the (001) tetragonal ZrNiGe2 surface [P4/nmm] was studied in ML-r²SCAN, where its ΔE_N* (r2SCAN) equals -0.7 eV.
Within ML-RPBE, the (0001) hexagonal InGaCu2Au2Se6 surface [P-6c2] is found to have a ΔE_OH* (RPBE) of 0.7 eV.